Estimates for ideal, clean interfaces

[ML-r2SCAN+rVV10] tetragonal Y₂BiO₂(103) on top of hexagonal AlTi₄N₃(0001): interfacial work of separation = 2.67 J m-2
[ML-r2SCAN+rVV10] tetragonal VNi₃(001) on top of orthorhombic MgNb₂O₆(010) (remark: this method failed a lab check: work of separation): interfacial work of separation = 2.67 J m-2
[ML-r2SCAN+rVV10] C2/m Ni3Sn4(001) on R-3m Cs2O(0001) (remark: this method failed a lab check: work of separation): interfacial work of separation = 0.49 J m-2
[ML-r2SCAN+rVV10] hexagonal Sr(101̄1) on top of tetragonal CuGaSe₂(101) (remark: this method failed a lab check: work of separation): interfacial work of separation = 1.86 J m-2
[ML-r2SCAN+rVV10] hexagonal SrAgP(0001) on top of cubic GeTe(111): interfacial work of separation = 1.51 J m-2
[ML-r2SCAN+rVV10] P63mc BeO(10-10) on C2/m BiSe2(10-1): interfacial work of separation = 0.47 J m-2
[ML-r2SCAN+rVV10] rhombohedral InSe(0001) on top of tetragonal CuInSe₂(101): interfacial work of separation = 0.19 J m-2
[ML-r2SCAN+rVV10] hexagonal AuSn(0001) on top of cubic LiBr(100) (remark: this method failed a lab check: work of separation): interfacial work of separation = 0.28 J m-2
[ML-r2SCAN+rVV10] tetragonal Cu₂WS₄(001) on top of cubic NaCl(100): interfacial work of separation = 0.23 J m-2
[ML-r2SCAN+rVV10] cubic InTe(110) on top of cubic BaZrO₃(110) (remark: this method failed a lab check: work of separation): interfacial work of separation = 1.1 J m-2
[ML-r2SCAN+rVV10] TiSi₂(010) [Fddd] on top of cubic TiIr₃(111): interfacial work of separation = 4.57 J m-2
[ML-r2SCAN+rVV10] Ni(111) on a KMgF₃(110) substrate (remark: this method failed a lab check: a work of adhesion's change between two substrates): interfacial work of separation = 0.57 J m-2
[ML-r2SCAN+rVV10] cubic ScPd₃(111) on top of hexagonal Tb(0001): interfacial work of separation = 3.28 J m-2
[ML-r2SCAN+rVV10] Al(111) on a B₂O₃(011̄1) substrate (remark: this method failed a lab check: a work of adhesion's change between two substrates): interfacial work of separation = 0.26 J m-2
[ML-r2SCAN+rVV10] Li(110) on a NaTaO₃(010) substrate (remark: this method failed a lab check: a work of adhesion's change between two substrates): interfacial work of separation = 1 J m-2
[ML-r2SCAN+rVV10] hexagonal Co(101̄1) on top of cubic HoHg(111): interfacial work of separation = 3.04 J m-2
[ML-r2SCAN+rVV10] cubic SrTl(110) on top of cubic V₃Si(110): interfacial work of separation = 2.13 J m-2
[ML-r2SCAN+rVV10] I4/mmm Ca4Bi2O(001) on Fm-3m SrCl2(110): interfacial work of separation = 0.72 J m-2
[ML-r2SCAN+rVV10] orthorhombic Sr₃GeO(100) on top of rhombohedral GaF₃(101̄4): interfacial work of separation = 1.83 J m-2
[ML-r2SCAN+rVV10] orthorhombic Ir₂Si(001) on top of monoclinic GdTaO₄(010) (remark: this method failed a lab check: work of separation): interfacial work of separation = 0.96 J m-2
[ML-r2SCAN+rVV10] cubic HoRh(100) on top of cubic Nb₃Te(110): interfacial work of separation = 4.54 J m-2
[ML-r2SCAN+rVV10] cubic InP(100) on top of tetragonal AgGaS₂(101): interfacial work of separation = 0.9 J m-2
[ML-r2SCAN+rVV10] orthorhombic BaPd(010) on top of cubic TiRe(111): interfacial work of separation = 1.95 J m-2
[ML-r2SCAN+rVV10] Li(110) on an AlF₃(101̄0) substrate (remark: this method failed a lab check: a work of adhesion's change between two substrates): interfacial work of separation = 1.54 J m-2
[ML-r2SCAN+rVV10] tetragonal Ta₂Ni(110) on top of rhombohedral TeO₃(0001) (remark: this method failed a lab check: work of separation): interfacial work of separation = 8.61 J m-2
[ML-r2SCAN+rVV10] hexagonal LiPd(101̄1) on top of cubic LaTe(100): interfacial work of separation = 1.67 J m-2
[ML-r2SCAN+rVV10] P-3m1 TiTe2(0001) on F-43m InSb(110) (remark: this method failed a lab check: work of separation): interfacial work of separation = 0.24 J m-2
[ML-r2SCAN+rVV10] Cu₃Au(111) on a Hf-terminated HfB₂(0001) substrate (remark: this method has passed no lab check, and failed one on pairs that react): interfacial work of separation = 4.21 J m-2
[ML-r2SCAN+rVV10] TaN(101̄1) [P6̄2m] on top of cubic SrTiO₃(110) (remark: this method failed a lab check: work of separation): interfacial work of separation = 2.26 J m-2
[ML-r2SCAN+rVV10] cubic SrPd₂(111) on top of cubic NbIr₃(110): interfacial work of separation = 2.81 J m-2
[ML-r2SCAN+rVV10] tetragonal Zr₂Ni(101) on top of cubic Nb₃Sn(100): interfacial work of separation = 3.8 J m-2
[ML-r2SCAN+rVV10] I-42m NiSi3P4(100) on Fd-3m C(110): interfacial work of separation = 2.9 J m-2